Approximate values from a learned model for possibly hypothetical materials.

WAs6O12 (R-3)
functional: ML-DFT (r2SCAN)
electron band mass: 3 m_e

Sc2RhMnGa4 (Amm2, No. 38)
functional: ML-DFT (r2SCAN)
modulus of rigidity: 53 GPa

Y17Zr6WO36 (P1, No. 1), Ca substitutional on Y (CaY)
functional: ML-hybrid DFT (HSE06)
remark: further charges may be stable
(0/−) thermodynamic transition level above the valence band edge: 0.5 eV

Sc3Ge (Cmcm), (113) surface
functional: ML-DFT (r2SCAN)
work function φ: 3.5 eV